About these data: all values are estimated by a machine-learned model of the named method and are neither calculated nor measured. Some random noise has been added.

What does ML-estimated r2SCAN give for the segregation energy (negative when the best interface site is more stable than a site inside the semiconductor) of interstitial Fe sitting between the Re film and the SiGe(110) surface (remark: an idealized interface)? about -2.47 eV.
At the ML-estimated r2SCAN level, the interface segregation energy (lowest-energy interface site minus semiconductor bulk site) for interstitial W at the interface of NiGe on Si(110) (remark: an idealized interface) is about -2.3 eV.
For the ZrH/Si(110) interface with the Mg-on-Si substitution (remark: an idealized interface), ML-estimated r2SCAN gives the segregation energy (dopant energy at the best interface site minus that inside the semiconductor) as -3.1 eV.
If you need the segregation energy (minimum dopant energy over interface sites minus its energy within the semiconductor) for the P-on-Ge substitution placed at the Lu3Si5-on-Ge(111) interface (remark: an idealized interface), ML-estimated r2SCAN gives -1.5 eV.
What does ML-estimated r2SCAN give for the segregation energy per dopant atom of substitutional Se on the Si site in the interfacial region of V/SiGe(001) (remark: an idealized interface)? -2.67 eV.
